Compound, Functional, Remark, Result
amorphous Si80Sr20 oxynitride with 9% N, ML-r2SCAN, a learned potential made the glass, predicted gap with tail states 3.77 eV
melt-quenched amorphous 56.2Sc2O3-43.8MgO (mol%), ML-HSE06, a learned potential made the glass, predicted gap with tail states 4.93 eV
melt-quenched amorphous Ge46S45Te9, ML-r2SCAN+D3, a learned potential made the glass, predicted gap without tail states 1.61 eV
amorphous Al36Si32Y32 oxide, ML-HSE06, a learned potential made the glass, predicted gap with tail states 5.59 eV
melt-quenched amorphous As18S82, ML-r2SCAN+D3, a learned potential made the glass, predicted gap without tail states 2.26 eV
melt-quenched amorphous As38Ge9Se53, ML-HSE06, a learned potential made the glass, predicted gap without tail states 2.17 eV
amorphous Ta49Si33Al14Sc4 oxide, ML-r2SCAN, a learned potential made the glass, predicted gap with tail states 3.80 eV
amorphous As84Y11Al5 oxide, ML-HSE06, a learned potential made the glass, predicted gap with tail states 4.50 eV
melt-quenched amorphous Sb14Se86, ML-r2SCAN+D3, a learned potential made the glass, predicted gap without tail states 1.24 eV
amorphous Si32Ga15S43Te10, ML-HSE06, a learned potential made the glass, predicted gap without tail states 2.45 eV
amorphous As24Ge30Si18Te22Se6, ML-HSE06, a learned potential made the glass, predicted gap without tail states 1.52 eV
melt-quenched amorphous 26.6Ta2O5-53.2SiO2-20.3TiO2 (mol%), ML-HSE06, a learned potential made the glass, predicted gap with tail states 4.69 eV